# Machine-learning estimates for real and hypothetical materials (not first-principles results)

[ML-r²SCAN] crystalline MoWPb2/a-HfO2 gate stack (remark: a learned potential made the glass): unrelaxed work of separation = 0.51 J/m²
[ML-r²SCAN] largely disordered CrHf/a-ZrO2 gate stack (remark: a learned potential made the glass): unrelaxed work of separation = 4.62 J/m²
[ML-r²SCAN] crystalline Ti3Mo/a-Al2O3 gate stack (remark: a learned potential made the glass): unrelaxed work of separation = 4.06 J/m²
[ML-r²SCAN] crystalline NbRu/a-HfSiO4 gate stack (remark: a learned potential made the glass): unrelaxed work of separation = 2.26 J/m²